A fitted model's guesses (not calculations)

We ran ML-r2SCAN on tetragonal Sr2IrMg3Sn4 [P-4m2] and found that its wavelength of the reflectance dip is 528 nm.
We ran ML-r2SCAN+rVV10 and PBEsol on rhombohedral TlLaSe2 [R-3m] and found that its ionic permittivity is 13.7.
We ran ML-r2SCAN on orthorhombic Hf3Rh5 [Cmcm] and found that its absorptance averaged over the solar spectrum in the opaque limit is 42.9 %.
When monoclinic Na2Mo3O10 [C2/c] is calculated with ML-r2SCAN shifted to the HSE06 gap, the birefringence at a wavelength of 589 nm is 0.095.